{"compound": "BaSr2MgTe4", "space_group": "Cmcm, no. 63", "method": "ML-r²SCAN+rVV10", "hole mass [m_e]": 0.80}
{"compound": "SrI2·2H2O", "space_group": "C2/c, no. 15", "method": "ML-r²SCAN+rVV10", "hole mass [m_e]": 1.32}
{"compound": "Cs5Tl3CoGe3S11", "space_group": "P-1", "method": "ML-r²SCAN+rVV10", "hole mass [m_e]": 8.9}
{"compound": "CsLi2PbF5", "space_group": "P4/mmm, no. 123", "method": "ML-r²SCAN", "hole mass [m_e]": 2.57}
{"compound": "Mg(OH)F", "space_group": "Pnma, no. 62", "method": "ML-r²SCAN, averaged at 300 K, over all directions", "mean hole mass [mₑ]": 3.17}
{"compound": "C11H8AgN5O3", "space_group": "P-1, no. 2", "method": "ML-r²SCAN+rVV10", "hole mass [m_e]": 8.3}
{"compound": "CdAl2GeAs4", "space_group": "I-42m, no. 121", "method": "ML-r²SCAN+rVV10", "hole mass [m_e]": 0.43}
{"compound": "Pr3Bi8Cl3O15", "space_group": "I-42m, no. 121", "method": "ML-r²SCAN, averaged at 300 K, over all directions", "mean hole mass [mₑ]": 1.87}
{"compound": "Ga3S4", "space_group": "Imm2", "method": "ML-r²SCAN+rVV10", "hole mass [m_e]": 1.26}
{"compound": "CH5N3", "space_group": "P2_12_12_1, no. 19", "method": "ML-r²SCAN+rVV10", "hole mass [m_e]": 4.8}
{"compound": "Ca3Ga3Si2PaO14", "space_group": "C2, no. 5", "method": "ML-r²SCAN", "hole mass [m_e]": 5.1}
{"compound": "Ba2MgWO6", "space_group": "P21/c", "method": "ML-r²SCAN", "hole mass [m_e]": 3.13}
{"compound": "Cs2NiH4", "space_group": "P4_2/mnm, no. 136", "method": "ML-r²SCAN", "hole mass [m_e]": 34}
{"compound": "CuSn(BO3)2", "space_group": "P-1", "method": "ML-r²SCAN", "hole mass [m_e]": 8.5}
{"compound": "CaBO2", "space_group": "R-3m, no. 166", "method": "ML-r²SCAN+U", "hole mass [m_e]": 1.62}
{"compound": "Ba2ZnSn4HgAs8", "space_group": "P2_1/m, no. 11", "method": "ML-r²SCAN+rVV10", "hole mass [m_e]": 0.45}